A La substitutional on Sr (LaSr) in BaSrZn2O2Se2 in P3m1, no. 156 was studied in ML-r²SCAN with HSE06 band edges (remark: further charges may be stable), where its (0/+1) charge transition level above the VBM equals 3.13 eV.
A Se-site vacancy (VSe) in Cu4P3Se4 in P-1, no. 2 was studied in ML-hybrid DFT (HSE06) (remark: further charges may be stable), where its (0/+1) charge transition level above the VBM equals 0.19 eV.